Estimates from a network trained on simulations for known or invented materials (not first-principles results).

## MnRu3Si4 (No. 4)
ML-r2SCAN, from the Fermi surface results
⟨ħω_p⟩: 1.64 eV

## Ca2RhBi4 (No. 115)
ML-r2SCAN+rVV10 results
Drude plasma energy ħΩ_p: 4.60 eV

## MgTaTiAlMo3 (No. 143)
ML-DFT (r2SCAN) results
Drude plasma energy ħΩ_p: 2.66 eV

## LaSn2Cu (No. 99)
ML-DFT (r2SCAN) results
Drude plasma energy ħΩ_p: 3.68 eV

## Eu2Mg9Fe2Pt3Rh3 (No. 160)
ML-DFT (r2SCAN) results
Drude plasma energy ħΩ_p: 2.23 eV

## CoPd2 (Immm)
ML-DFT (r2SCAN) results
Drude plasma energy ħΩ_p: 6.14 eV

## LaZr2Zn9 (No. 166)
ML-DFT (r2SCAN) results
Drude plasma energy ħΩ_p: 3.55 eV

## La2Ni6Al (No. 164)
ML-DFT (r2SCAN) results
Drude plasma energy ħΩ_p: 3.14 eV

## Pt5AgAs (P4/mmm)
ML-DFT (r2SCAN) results
Drude plasma energy ħΩ_p: 5.34 eV

## TcSiGe (No. 62)
ML-DFT (r2SCAN) results
Drude plasma energy ħΩ_p: 2.73 eV

## Y3Ru2Ag9 (No. 71)
ML-DFT (r2SCAN) results
Drude plasma energy ħΩ_p: 3.23 eV

## La3ScU2TaTc3 (No. 160)
ML-r2SCAN+rVV10 results
Drude plasma energy ħΩ_p: 2.58 eV

## BaCuAgBiSb (No. 129)
ML-DFT (r2SCAN) results
Drude plasma energy ħΩ_p: 4.27 eV

## ZrLa7 (No. 139)
ML-DFT (r2SCAN) results
Drude plasma energy ħΩ_p: 3.11 eV

## Co3SeN2 (No. 115)
ML-DFT (r2SCAN) results
Drude plasma energy ħΩ_p: 2.32 eV

## HfSc2Pd4Al (No. 166)
ML-DFT (r2SCAN) results
Drude plasma energy ħΩ_p: 4.45 eV

## Sc3Ti3MnFe16Sn (No. 47)
ML-DFT (r2SCAN) results
Drude plasma energy ħΩ_p: 2.72 eV

## Hf4CoPt2 (No. 166)
ML-DFT (r2SCAN) results
Drude plasma energy ħΩ_p: 2.94 eV

## Zr8Fe9Si16Ir3Ru4 (No. 5)
ML-DFT (r2SCAN) results
Drude plasma energy ħΩ_p: 1.35 eV

## MgCr4Ge2BPd13 (No. 156)
ML-DFT (r2SCAN) results
Drude plasma energy ħΩ_p: 2.33 eV

## Ti4CrMnInAl (No. 12)
ML-DFT (r2SCAN) results
Drude plasma energy ħΩ_p: 1.99 eV

## BaHf2Si3W15Au3 (Cmcm)
ML-DFT (r2SCAN) results
Drude plasma energy ħΩ_p: 3.07 eV

## NaIrB (No. 129)
ML-DFT (r2SCAN) results
Drude plasma energy ħΩ_p: 3.75 eV

## Mg7Fe7Co2 (No. 65)
ML-r2SCAN, from the Fermi surface results
⟨ħω_p⟩: 3.97 eV